Every entry in this file is a machine-learned estimate of what the listed functional would return, not a calculated or measured result. Some random noise has been added.

We report the estimated r²SCAN work of separation (relaxed, with the impurity staying on whichever surface gives the lower energy) for the interface between Rh(111) and YF3(010) (β-YF3 type) containing an amount of hydrogen equivalent to 3/4 ML (remark: not checked against measurements) as 0.1 J m-2.
In this work, the E_b for neutral pair from neutral constituents (> 0 is attractive) for the complex formed by a substitutional Sb impurity at the O site and the Al interstitial in zinc monoxide at the estimated HSE06 level is 1.22 eV.
The estimated HSE06 binding energy Eb for neutral pair from neutral constituents (positive = bound) for the Y-Hf pair (Y_Ge–Hf_Ge) in zincblende Si0.5Ge0.5 (ordered alloy structure) is about 1.9 eV.
Turning to an interface holding 9.5e14 atoms/cm² of boron between TiN(001) and TaN(10-10) (tungsten carbide structure) (remark: not checked against measurements), the estimated r²SCAN work of separation (relaxed separated slabs minus the joined interface, per unit area, with the impurity on its preferred side) amounts to 1.4 J m-2.
Turning to a dopant-vacancy complex of composition AsSe2V in diamond cubic Si (Fd-3m, no. 227), the estimated HSE06 total association energy (energy released when the vacancy and all dopants come together, all species neutral) amounts to 7.2 eV.
Estimated interfacial work of separation (both surfaces relaxed, impurity retained by the one that binds it more strongly) for the Cu3Au(111)-on-Co-terminated CoSi(111) (FeSi type) interface carrying nitrogen impurities at 3.0e14 cm⁻² (remark: this method has passed no lab check, and failed one on pairs that react) (estimated r2SCAN+rVV10): 2.1 J m-2.
Estimated separation energy per unit area (after relaxation, impurity kept on the side that minimizes the energy) for the TiN(001)/ZnTiO3(10-14) (ilmenite type) boundary decorated with 3.5 carbon atoms per square nanometre (remark: not checked against measurements) (estimated r²SCAN): 1.24 J m-2.
Note that the estimated r²SCAN segregation energy (minimum dopant energy over interface sites minus its energy within the semiconductor) for the ScRh3 (relaxed from COD 2310176)/Si(110) interface with a single iron interstitial (remark: an idealized interface) is -2.6 eV.
The estimated HSE06 result for the binding energy of the complex (neutral pair from neutral constituents, > 0 is attractive) of a nearest-neighbor Be_Ga–V_Ga pair in CuAu-I ordered In0.5Ga0.5As (P-4m2, atomically ordered alloy) is 0.11 eV.
